None of the values below was calculated or measured; each is a machine-learned estimate of what the named method would yield. Some random noise has been added.

The defect binding energy (pair and separate parts all uncharged, positive means bound) for one Ru atom in place of a host Mo atom and the Sc adatom on neighbouring sites in monolayer MoSe2, according to ML-estimated HSE06, is 2.6 eV.
If ML-estimated HSE06 is used for the F_i defect attached to a monovacancy with two Sb substituted in its first shell in Ge (Fd-3m), the resulting interstitial trapping energy (energy before capture minus energy after, neutral charge states throughout) is 1.67 eV.
In the case of W on the Sn sublattice adjacent to an interstitial Nb atom in rutile SnO2 (remark: all defects neutral), the pair binding energy from ML-estimated HSE06 is about 1.1 eV.
Q: What is the ML-estimated r2SCAN+rVV10 work of separation after relaxation for Ir(111) on baddeleyite-type ZrO2(-111) with an amount of C equivalent to 0.29 ML where the two meet (remark: this method failed a lab check: a work of adhesion's change between two substrates)? A: 1.2 J/m².
We consider an interstitial W atom at the buried interface of CoSi2-covered Ge(001) (remark: an idealized interface), for which the ML-estimated r2SCAN dopant segregation energy is about -4.42 eV.
Next is interstitial Hf at the plane of contact between YRh2 and Si(001) (remark: an idealized interface), where ML-estimated r2SCAN puts the interfacial dopant segregation energy at -2.56 eV.
In ML-estimated r2SCAN+rVV10, the relaxed work of separation associated with the Al3Sc(111)/WSi-ended W5Si3-type W5Si3(110) boundary decorated with 12.7 atoms of F per square nanometre (remark: this method has passed no lab check, and failed one on pairs that react) is 1.0 J/m2.
In the ML-estimated r2SCAN description of rutile-type MgF2(110) coated with Al3Sc(111), with an amount of Mn equivalent to 2/3 ML at the boundary (remark: not checked against measurements), the separation energy per unit area (after relaxation, impurity kept on the side that minimizes the energy) is 0.62 J/m².
[ML-estimated HSE06] The neutral-pair binding energy for a complex of interstitial Cr and interstitial Cu at nearest-neighbour separation in zinc-blende ZnSe is about 1.1 eV.
The ML-estimated r2SCAN data give the interface segregation energy (lowest-energy interface site minus semiconductor bulk site) for a single S interstitial placed at the PtGe-on-Si(111) interface (remark: an idealized interface) as about -1.95 eV.
